Estimates, from a fitted model

For each compound: ML-estimated band-gap energy [electron-volts]; ML-estimated atomic volume Ω [Å³]; ML-estimated highest phonon frequency [wavenumbers]; ML-estimated modulus of elasticity [GPa]
Sn₀.₂Ti₀.₈O₂ = 3.13 10.73 830 269
Fe₂S₄O₁₁ = 3.23 13.93 1200 48.6
Zn₀.₉Sb₀.₁O = 3.21 12.25 620 117
Li₀.₆Sn₂Bi₀.₀₄Sb₁.₉₆ = 0.32 28.7 250 48.1
GaAlNa₂GeS₆ = 3.37 23.1 500 36.1
SrLi₂GeSe₄ = 2.54 23.9 380 45.4
Cu₂Sn₀.₁₉Si₀.₈₁S₃ = 1.98 18.27 550 84
LiP₂SbS₆ = 2.42 22.5 590 27.8